Y₃Lu₂InS₄ (P3̄m1) by ML-r2SCAN+rVV10 → C33 129 GPa
Mn3CuPo4 (I-42m) by ML-r2SCAN → C33 44 GPa
BaSrSF2 (P3m1) by ML-r2SCAN → C33 87 GPa
Y₇Ni₄AgPd (C2/m) by ML-r2SCAN → C33 97 GPa
Ni₂CaV₃(PO₄)₆ (P1) by ML-r2SCAN+U → C33 203 GPa
Eu₂ZrB₆ (Pbam) by ML-r2SCAN → C33 275 GPa
Ta5Al4 (I4/mmm) by ML-r2SCAN → C33 261 GPa
La₃CaZn₄ (P4/mmm) by ML-r2SCAN → C33 68 GPa
FeRh₄Pt₃ (Immm) by ML-r2SCAN → C33 382 GPa
Zr₂Ge₃Si (C222₁) by ML-r2SCAN → C33 271 GPa
SrMn₂(AsO₄)₂ (R3̄) by ML-r2SCAN+U → C33 98 GPa
Sc₅Ir₂Ga₅ (Immm) by ML-r2SCAN → C33 192 GPa